1. KCdPt₂S₄ (R3̄m, rhombohedral): ML-r2SCAN elastic constant C11 110 GPa
2. V₇Mo₅ (Cmmm, orthorhombic): ML-r2SCAN elastic constant C11 346 GPa
3. Ca2NiAg (Pnma): ML-r2SCAN elastic constant C11 65 GPa
4. Cs₂Mg₃GeAs₄ (C222, orthorhombic): ML-r²SCAN+rVV10 elastic constant C11 59 GPa
5. Hf₂RuIr (P4/mmm, tetragonal): ML-r2SCAN elastic constant C11 313 GPa
6. Ag₂BiScS₄ (P1, triclinic): ML-r²SCAN+rVV10 and r²SCAN elastic constant C11 91 GPa
7. Sr2ZnGe2Se4S (P-1): ML-r2SCAN elastic constant C11 68 GPa
8. EuB3O6 (C2/c): ML-r2SCAN elastic constant C11 238 GPa
9. V₂AlGe₃ (Amm2, orthorhombic): ML-r2SCAN elastic constant C11 276 GPa
10. Ba4Pd (Cmce): ML-r²SCAN+rVV10 elastic constant C11 20 GPa
11. C₆H₄Cl₂N₂NiO (P2/c, monoclinic): ML-r²SCAN+rVV10 elastic constant C11 48 GPa
12. AgZnAs (P6₃mc, hexagonal): ML-r2SCAN elastic constant C11 123 GPa